Rb2Al2Br3Cl3 in P-1 by ML-r2SCAN with spin–orbit coupling => valence-band spin splitting Δv 0.00 meV
Sr₃Mg₂B₁₀Xe₄F₄₈ in C2/c by ML-r2SCAN with spin–orbit coupling => valence-band spin splitting Δv 0.00 meV
Na6CeO5 in I4mm by ML-r2SCAN with spin–orbit coupling => valence-band spin splitting Δv 0.12 meV
stibiotantalite (TaSbO₄) by ML-r2SCAN with spin–orbit coupling => valence-band spin splitting Δv 4.08 meV